Properties predicted by machine learning for possibly hypothetical materials (not simulated directly)

| Compound | Space group | Functional | E<sub>f</sub> [eV/atom] |
|---|---|---|---|
| Rb<sub>3</sub>GeCu<sub>2</sub> | P-62m | ML-r²SCAN+rVV10 | 0.06 |